ML-HSE06 predicts that Na2TcGeO4 in Pmn21 has an estimated direct gap Eg^dir of 3.06 eV.
ML-r2SCAN+U gives orthorhombic rubidium trimolybdate (Rb2Mo3O10) in Pnma an estimated direct gap Eg^dir of 3.50 eV.
ML-GW (G₀W₀@r2SCAN) gives monoclinic indium phosphate (InPO4) in C2/c an estimated direct gap Eg^dir of 6.01 eV.
ML-HSE06 predicts that RbK2Br3 in I4/mmm has an estimated direct gap Eg^dir of 5.55 eV.